A fitted model's guesses

At the ML-r²SCAN level, Ca8Ga11 (space group #44) shows a formation energy per atom of -0.55 eV atom⁻¹.

At the ML-r²SCAN+rVV10 level, FeIn2SiSe6 (space group #81) shows a formation energy per atom of -0.53 eV atom⁻¹.